Calculated results with some random noise added

When the Y-Mg pair (Y_{Zr}–Mg_{Hf}) in monoclinic ordered Hf0.5Zr0.5O2 (Pc) (ordered mixed crystal) is calculated with approximate HSE (remark: the host may rearrange around Mg_Hf(0)), the binding energy Eb (Mg_{Hf}× + Y_{Zr}′ -> (Mg_{Hf}–Y_{Zr})′, positive if bound) is 0.34 eV.
We ran approximate HSE on the Zr-Ti pair (Zr_{Hf}–Ti_{Hf}) in monoclinic HfO2 (P21/c) and found that its binding energy Eb (neutral defects, positive if bound) is 0.55 eV.
We ran approximate HSE on Fe on Ga's site next to Ge on Ga's site in wurtzite GaN (P63mc) and found that its charge-state transition level (+1/0) under the CBM is 1.21 eV.
We ran approximate HSE on interstitial Cu in alpha-Al2O3 (R-3c) and found that its charge-state transition level (+2/+1) under the CBM is 4.92 eV.
We ran approximate HSE on the P-P pair (P_{Si}–P_{Si}) in 4H-SiC and found that its binding energy Eb (EF at midgap, positive if bound) is -0.63 eV.
We ran approximate HSE on the vacancy-N pair (V_{S}–N_{S}) in 2H-MoS2 and found that its binding energy Eb (neutral defects, positive if bound) is 0.58 eV.
When the O-Ge pair (O_{i}–Ge_{Si}) in quartz (SiO2) (P3221) is calculated with approximate HSE, the binding energy Eb (Ge_{Si}× + O_{i}′′ -> (Ge_{Si}–O_{i})′′, positive if bound) is 0.78 eV.
We ran approximate HSE on the Te-Pt pair (Te_{Si}–Pt_{Si}) in Si and found that its charge-state transition level (+1/0) referenced to the VBM is 1.06 eV.
When the La-Ca pair (La_{Zr}–Ca_{Zr}) in monoclinic ZrO2 is calculated with approximate HSE (remark: the host may rearrange around Ca_Zr–La_Zr(-1); the host may rearrange around Ca_Zr(0)), the binding energy Eb (Ca_{Zr}× + La_{Zr}′ -> (Ca_{Zr}–La_{Zr})′, positive if bound) is 0.91 eV.
We ran approximate HSE on the O-P pair (O_{i}–P_{Si}) in β-Si3N4 (remark: the host may rearrange around O_i(-2)) and found that its binding energy Eb (P_{Si}• + O_{i}′′ -> (P_{Si}–O_{i})′, positive if bound) is 1.81 eV.